Formula; Symmetry; System; Functional; Remark; Result
a-Y0.77Hf0.23O1.277N0.225; -; -; ML-DFT-r2SCAN; a learned potential made the glass; low-frequency dielectric constant 19.9
NbC on AlGaSb2(110); -; -; ML-DFT-r2SCAN; -; interface energy E_int 1.03 J m⁻²
FeSbO; P6/mmm, No. 191; -; ML-DFT-r2SCAN; -; bulk modulus 90 GPa
a-Ge35As7Te48Se10; -; -; ML-DFT-r2SCAN; a learned potential made the glass; low-frequency dielectric constant 23.0
InP–InP0.8125As0.1875 heterointerface on a (110) Ge substrate; -; -; ML-HSE06 + spin-orbit coupling; this method failed a lab check; conduction band offset (InAs0.1875P0.8125 relative to InP) -0.08 eV
Nb3Os on AlN(10-10); -; -; ML-r2SCAN with HSE06 band edges; this method failed a lab check; Schottky barrier height for electrons 2.60 eV
CoVB; Pnma; (001) surface; ML-DFT-r2SCAN; -; work function Φ 4.42 eV
NdNiGe (110); I41md, No. 109; -; ML-RPBE; -; H adsorption energy (RPBE) -0.64 eV
a-Ge0.6B0.4O1.8 on a 4H-SiC substrate; -; -; ML-r2SCAN with hybrid band edges; "a learned potential made the glass; this method failed a lab check"; conduction-band offset ΔE_c (barrier for electrons) 1.13 eV
NbB(001) (Cmcm) deposited on RbTmO2(0001) (R-3m); -; -; ML-r2SCAN+rVV10; this method failed a lab check; work of separation 0.36 J m⁻²
FeAs2O6; P-1, No. 2; -; ML-HSE06, on the structure from r2SCAN+U; -; ε_∞ 3.50
CdSiGeSb2As; I-42d, No. 122; -; ML-r2SCAN+D4; -; formation enthalpy 0.06 eV/atom